Predictions of a model fitted to DFT (not first-principles results).

Crystal & Theory & Remark & Result \\
\hline
amorphous Ga$_{45}$Si$_{11}$Se$_{44}$ & ML-r²SCAN+D3 & a learned potential made the glass & predicted E$_g$ excluding tail states 1.86 eV \\
amorphous Ga$_8$Si$_{15}$Sb$_{25}$Se$_{40}$S$_{12}$ & ML-r²SCAN+D3 & a learned potential made the glass & predicted E$_g$ excluding tail states 1.60 eV \\
amorphous Mg$_{0.6}$Si$_{0.4}$O$_{0.715}$N$_{0.457}$ & ML-HSE06 hybrid DFT & a learned potential made the glass & predicted bandgap energy with band tails included 3.82 eV \\
amorphous Ge$_{30}$As$_8$Sb$_{15}$Te$_{47}$ & ML-HSE06 hybrid DFT & a learned potential made the glass & predicted E$_g$ excluding tail states 1.23 eV \\
amorphous Te80Sc20 oxynitride with 18% N & ML-HSE06 hybrid DFT & a learned potential made the glass & predicted bandgap energy with band tails included 3.04 eV \\
amorphous (SiO$_2$)$_{0.667}$(Al$_2$O$_3$)$_{0.333}$ & ML-HSE06 hybrid DFT & a learned potential made the glass & predicted bandgap energy with band tails included 5.71 eV \\
amorphous Al$_6$Sb$_{12}$Te$_{31}$Se$_{51}$ & ML-HSE06 hybrid DFT & a learned potential made the glass & predicted E$_g$ excluding tail states 1.41 eV \\
amorphous La₂O₃-SiO₂-TiO₂ (42.4 mol% SiO₂ and 6.1 mol% TiO₂, balance La₂O₃) & ML-HSE06 hybrid DFT & a learned potential made the glass & predicted bandgap energy with band tails included 5.22 eV \\
amorphous Pb$_{43}$As$_{14}$Te$_{43}$ & ML-r²SCAN+D3 & a learned potential made the glass & predicted E$_g$ excluding tail states 1.24 eV \\
amorphous Ga$_8$Ge$_{27}$Se$_{56}$S$_9$ & ML-r²SCAN+D3 & a learned potential made the glass & predicted E$_g$ excluding tail states 1.68 eV \\
amorphous Sb$_{24}$Te$_{21}$Se$_{55}$ & ML-r²SCAN+D3 & a learned potential made the glass & predicted E$_g$ excluding tail states 1.03 eV \\
amorphous Ge$_{76}$As$_{24}$ & ML-r²SCAN+D3 & a learned potential made the glass & predicted E$_g$ excluding tail states 1.29 eV \\
amorphous (SiO$_2$)$_{0.76}$(TiO$_2$)$_{0.24}$ & ML-r2SCAN meta-GGA & a learned potential made the glass & predicted bandgap energy with band tails included 3.68 eV \\
amorphous Ge$_{15}$Sb$_{35}$Se$_{50}$ & ML-r²SCAN+D3 & a learned potential made the glass & predicted E$_g$ excluding tail states 1.31 eV \\
amorphous (SiO$_2$)$_{0.609}$(Ta$_2$O$_5$)$_{0.242}$(SrO)$_{0.149}$ & ML-HSE06 hybrid DFT & a learned potential made the glass & predicted bandgap energy with band tails included 5.04 eV \\
amorphous (SiO$_2$)$_{0.57}$(Sc$_2$O$_3$)$_{0.139}$(TiO$_2$)$_{0.218}$(Y$_2$O$_3$)$_{0.073}$ & ML-r2SCAN meta-GGA & a learned potential made the glass & predicted bandgap energy with band tails included 3.39 eV \\